Surrogate-model predictions

1. monoclinic ZrO2 (space group P21/c), Al on Zr's site next to interstitial N: surrogate HSE06 hybrid DFT pairing energy for neutral defects (energy cost of separating the pair) 2.89 eV
2. m-hafnium dioxide, Ti(Hf)–P(O) center: surrogate HSE06 hybrid DFT pairing energy for P(O)••••••• + Ti(Hf)× -> (P(O)–Ti(Hf))••••••• (energy cost of separating the pair) 1.13 eV